formula & symmetry & theory & birefringence \\
\hline
Sr4Cu(SeO4)2(OH)6 & P-1 & ML-r²SCAN and HSE06 & 0.043 \\
Ag2Al2Te3S & C2, no. 5 & ML-r2SCAN meta-GGA & 0.066 \\
K2RbInSb2Te2Se4 & P-3m1, no. 164 & ML-r²SCAN, of the electrons alone, at long wavelengths & 0.925 \\
Ba3(BO3)(AsO4) & P6_3mc, no. 186 & ML-r2SCAN meta-GGA & 0.018 \\
InY7O12 & P-1, no. 2 & ML-HSE06 hybrid DFT & 0.014 \\
BiGdO3 & Pnma, no. 62 & ML-r2SCAN meta-GGA & 0.067 \\
samarium niobate & C2/c, no. 15 & ML-r2SCAN meta-GGA & 0.110 \\
Ni3VO5 & Cm, no. 8 & ML-HSE06 hybrid DFT & 0.147 \\